# Approximate values from a learned model for materials that may not exist (not calculations)

SiPoO4 (space group I41/a) by ML-r2SCAN → shear modulus G 79 GPa